# Predictions of a model fitted to DFT for known or invented materials

When melt-quenched amorphous InSiTaOx (In:Si:Ta = 63:26:11) is calculated with ML-r²SCAN+rVV10 (remark: a learned potential made the glass), the Young's modulus of elasticity is 94 GPa. We ran ML-r²SCAN on amorphous W55Co17Na21P7 (remark: a learned potential made the glass; the modulus is about 15% above a fully relaxed glass's) and found that its Young's modulus of elasticity is 86 GPa. When amorphous Al72Au20P8 is calculated with ML-r²SCAN (remark: a learned potential made the glass; the modulus is about 15% above a fully relaxed glass's), the Young's modulus of elasticity is 93 GPa. We ran ML-r²SCAN+rVV10 on amorphous Al40Nb31Hf29 oxide (remark: a learned potential made the glass) and found that its Young's modulus of elasticity is 124 GPa. We ran ML-r²SCAN on a-Ta–Fe–B (46 at.% Ta, 45 at.% Fe and 9 at.% B) (remark: a learned potential made the glass; the modulus is about 15% above a fully relaxed glass's) and found that its Young's modulus of elasticity is 153 GPa. We ran ML-r²SCAN+rVV10 on amorphous Ta53Si41Mo6 oxynitride with 14% N (remark: a learned potential made the glass) and found that its Young's modulus of elasticity is 91 GPa. We ran ML-r²SCAN on amorphous Fe76B14Ta10 (remark: a learned potential made the glass; the modulus is about 15% above a fully relaxed glass's) and found that its Young's modulus of elasticity is 162 GPa. When melt-quenched amorphous ZnSiCaOx (Zn:Si:Ca = 79:11:10) is calculated with ML-r²SCAN+rVV10 (remark: a learned potential made the glass), the Young's modulus of elasticity is 85 GPa.